Pnma Ca2GeO4(010) on Pm-3m HfIr3(110)
functional: ML-r2SCAN+rVV10
remark: this method failed a lab check
ideal work of separation (W_sep): 2.16 J/m2

HgCd7Te8 (space group F-43m), C on Te's site
functional: ML-r2SCAN+rVV10 with HSE06 band edges
remark: further charges may be stable
ε(0/-) − Ev: 0.38 eV

wurtzite-stannite Cu2HgSiSe4, La dopant on a Hg site
functional: ML-HSE
remark: further charges may be stable
ε(+/0) − Ev: 1.05 eV

GaPb3SeI4(001) slab (space group P4_2/ncm)
functional: ML-r²SCAN
IP: 5.34 eV

Cd4BeO5 (space group I-4), O on Cd's site
functional: ML-DD-RSH-CAM
remark: further charges may be stable
ε(+/0) − Ev: 1.45 eV

non-crystalline Y31.1Si10.9O37.1N20.9
functional: ML-r²SCAN
remark: a learned potential made the glass
estimated bandgap with tail states: 3.01 eV

Mg4Pd2AlTe (space group P-6m2)
functional: ML-r²SCAN
ħω_p: 4.64 eV

Ba5Ta4O15 (space group P-3m1), Mo on Ta's site
functional: ML-r2SCAN with HSE06 band edges
remark: further charges may be stable
ε(+/0) − Ev: 3.56 eV

Sc4C2TeSe (space group P-6m2)
functional: ML-r²SCAN
remark: without LO-TO splitting
highest optical phonon frequency at Γ: 533 cm^-1

Hf2Zr7Cu2C7 (space group R-3)
functional: ML-r²SCAN
ħω_p: 2.57 eV

SrMg6Ti4Hg4O20 (space group P1)
functional: ML-r²SCAN
incompressibility: 127 GPa

VN (100) (Fm-3m)/PbPo (100) (Fm-3m) interface
functional: ML-r2SCAN+rVV10 with HSE06 band edges
remark: this method failed a lab check
n-type Schottky barrier height: -0.52 eV